Rough figures, taken from calculations and perturbed at random

{"formula": "monoclinic ZrO2", "case": "Cl_O-V_Zr pair", "xc": "approximate HSE06", "remark": "Cl_O–v_Zr(+1) can rearrange into a lower defect; the host may rearrange around Cl_O–v_Zr(+1); Cl_O–v_Zr can rearrange into a lower defect; the host may rearrange around v_Zr(0); v_Zr can rearrange into a lower defect", "pair binding energy at total charge +1 [eV]": 2.06}
{"formula": "α-quartz SiO2", "case": "S_O substitution beside Hf in place of one Si atom", "xc": "approximate HSE06", "fixed-charge binding energy for Hf_Si(0) + S_O(0) → Hf_Si–S_O(0) [eV]": -0.14}
{"formula": "silicon", "case": "complex of B at a Si site and C in place of one Si atom", "xc": "approximate HSE06", "reaction energy gain for B_Si(-1) + C_Si(0) → B_Si–C_Si(-1) [eV]": -0.53}
{"formula": "monoclinic HfO2", "sg": "P21/c", "case": "substitutional Ti on the Hf sublattice beside C on the O site", "xc": "approximate HSE06", "binding energy for C_O(+4) + Ti_Hf(0) → C_O–Ti_Hf(+4) [eV]": 0.69}
{"formula": "α-Al2O3", "case": "1NN complex of the V_O defect with one H atom in an interstitial position", "xc": "approximate HSE06", "binding energy (positive if they attract) (v_O(-2) + H_i(-1) → v_O–H_i(-3)) [eV]": 0.49}
{"formula": "α-CaF2", "case": "Y on Ca's site next to a vacancy of Ca", "xc": "approximate HSE06", "remark": "the host may rearrange around v_Ca(0)", "binding energy in the neutral charge state [eV]": 8.12}
{"formula": "zinc-blende InP", "case": "Be on the In site paired with O replacing a P atom", "xc": "approximate HSE06", "energy released by the reaction Be_In(-1) + O_P(+1) → Be_In–O_P(0) [eV]": 0.81}
{"formula": "HfZrO4", "sg": "Pc", "case": "F_O-Sc_Hf pair, an ordered alloy", "xc": "approximate HSE06", "pair binding energy (F_O(-1) + Sc_Hf(-1) → F_O–Sc_Hf(-2)) [eV]": 0.31}
{"formula": "cubic diamond (C)", "case": "Al occupying one C site and the H_i defect side by side", "xc": "approximate HSE06", "binding energy with pair and constituents neutral [eV]": 3.77}
{"formula": "wurtzite GaN", "case": "C replacing a N atom beside a B atom occupying a Ga site", "xc": "approximate HSE06", "complex binding energy, B_Ga(0) + C_N(0) → B_Ga–C_N(0) [eV]": 0.64}
{"formula": "bulk hexagonal BN", "case": "magnesium at a boron site next to a hydrogen interstitial", "xc": "approximate HSE06", "pair binding energy (Mg_B(-1) + H_i(+1) → Mg_B–H_i(0)) [eV]": 3.49}
{"formula": "InGaZnO4", "sg": "P2/m", "case": "nearest-neighbor pair of tin replacing an indium atom and nitrogen on the oxygen site, an ordered alloy", "xc": "approximate HSE06", "binding energy with the Fermi level at the conduction band's bottom [eV]": 0.3}